These calculated values have been blurred a little, so none is exact

Calculations on N incorporated on the O sublattice next to N incorporated on the O sublattice in θ-Al₂O₃ in No. 12 with approximate HSE06 yield a pair binding energy ((N_O–N_O)[2-] formed from N_O[-] + N_O[-], > 0 is attractive) of -0.53 eV.
With approximate HSE06, we obtain for O on N's site next to a vacancy of Si in β-Si3N4 in P63/m (remark: the host may rearrange around O_N–v_Si(0); O_N–v_Si can rearrange into a lower defect; v_Si can rearrange into a lower defect) a pair binding energy ((O_N–Va_Si)[0] formed from O_N[+] + Va_Si[-], > 0 is attractive) of 2.69 eV.